Surrogate-model predictions

With ML-r2SCAN+rVV10, we obtain for the Fm-3m Ir(110)/Pnma Pd<sub>3</sub>B(001) interface a W<sub>sep</sub> of 4.1 J m⁻².
With ML-r2SCAN+rVV10, we obtain for the Pm-3n V<sub>3</sub>Sn(100)/P-43m Cu<sub>3</sub>NbS<sub>4</sub>(100) interface (remark: this method failed a lab check: work of separation) a W<sub>sep</sub> of 1.75 J m⁻².
Calculations on the Pm-3m CoAl(110)/P6<sub>3</sub>/mmc WSe<sub>2</sub>(0001) interface with ML-r2SCAN+rVV10 (remark: this method failed a lab check: work of separation) yield a W<sub>sep</sub> of 0.88 J m⁻².
Calculations on rutile-structured SiO<sub>2</sub>(100) with a Nb(110) overlayer with ML-r2SCAN+rVV10 (remark: this method failed a lab check: a work of adhesion's change between two substrates) yield a W<sub>sep</sub> of 1.26 J m⁻².